Surrogate-model predictions

When orthorhombic AgCuS(001)/trigonal AgScSe2(10-10) is calculated with surrogate r2SCAN+rVV10, the work of separation is 1.39 J/m². We ran surrogate r2SCAN+rVV10 on cubic YZn(110)/orthorhombic FeAl6(111) and found that its work of separation is 2.41 J/m². When orthorhombic CuTe(001)/cubic LuMg(110) is calculated with surrogate r2SCAN+rVV10, the work of separation is 1.82 J/m². We ran surrogate r2SCAN+rVV10 on P-3m1 Er2O2Se(01-11) on I4/mmm Rb2HgO2(001) and found that its work of separation is 0.26 J/m². We ran surrogate r2SCAN+rVV10 on cubic Ca(110)/cubic ZnSe(110) (remark: this method failed a lab check: work of separation) and found that its work of separation is 1.69 J/m². When orthorhombic PtGe2(110)/orthorhombic Fe3Al2Si4(010) is calculated with surrogate r2SCAN+rVV10, the work of separation is 2.43 J/m². When P63/mmc Co(0001) on I4/mcm Cr5B3(112) is calculated with surrogate r2SCAN+rVV10, the work of separation is 4.86 J/m². We ran surrogate r2SCAN+rVV10 on B2 NdCd(100)/monoclinic NiWO4(120) (remark: this method failed a lab check: work of separation) and found that its work of separation is 3.27 J/m². We ran surrogate r2SCAN+rVV10 on P6/mmm ScB2(0001) on R-3m NaHF2(01-12) (remark: this method failed a lab check: work of separation) and found that its work of separation is 1.36 J/m². When tetragonal AgGaSe2(103)/hexagonal Ba4Ta2O9(0001) is calculated with surrogate r2SCAN+rVV10, the work of separation is 0.72 J/m². When B2 PrCd(100)/cubic LaRu2(111) is calculated with surrogate r2SCAN+rVV10, the work of separation is 2.79 J/m². When Pm-3m YMg(100) on P63/mmc Tm(0001) is calculated with surrogate r2SCAN+rVV10, the work of separation is 2.16 J/m².